monoclinic Ca10H18N2O6 (space group P21, no. 4); ML-r2SCAN+rVV10; effective hole mass 6 m0
monoclinic Co3K4O12Pb3Rb2 (space group P2/c, no. 13); ML-r2SCAN+U; effective hole mass 7 m0
monoclinic Cl8K2Mg3 (space group C2/m, no. 12); ML-r2SCAN+rVV10; effective hole mass 6 m0
monoclinic AlLi3NaSbSe6 (space group C2, no. 5); ML-r2SCAN+U; effective hole mass 1.5 m0
orthorhombic Gd6O12U (space group Cmc21, no. 36); ML-DFT (r2SCAN); effective hole mass 5 m0
monoclinic CaK2La2Nb6O20 (space group P21, no. 4); ML-r2SCAN+rVV10; effective hole mass 5 m0
monoclinic CdO2Rb2 (space group C2/m, no. 12); ML-r2SCAN+rVV10; effective hole mass 5 m0
triclinic BiCu7O8 (space group P1, no. 1); ML-r2SCAN+U; effective hole mass 3 m0
monoclinic Sr2MgWO6 (strontium magnesium tungstate) (space group P21/c, no. 14); ML-r2SCAN+rVV10; effective hole mass 3 m0
tetragonal AuCl3Cs4 (space group P4/mmm, no. 123); ML-r2SCAN+rVV10; effective hole mass 1.0 m0
triclinic Sr2P2O7 (strontium pyrophosphate) (space group P-1, no. 2); ML-DFT (r2SCAN); effective hole mass 13 m0
trigonal ClF4GeMnSeSr (space group P3m1, no. 156); ML-DFT (r2SCAN); effective hole mass 2.3 m0
triclinic Mo4O15Pr2 (space group P-1, no. 2); ML-DFT (r2SCAN); effective hole mass 16 m0
orthorhombic SrCl2 (strontium chloride) (space group Pnma, no. 62); ML-r2SCAN+rVV10; effective hole mass 2.4 m0
trigonal ordered Cs0.5Rb0.5Se0.5S0.5 (space group P3m1, no. 156); ML-r2SCAN+rVV10; effective hole mass 3.0 m0
monoclinic CaCrO5P (space group C2/c, no. 15); ML-r2SCAN+U; effective hole mass 4 m0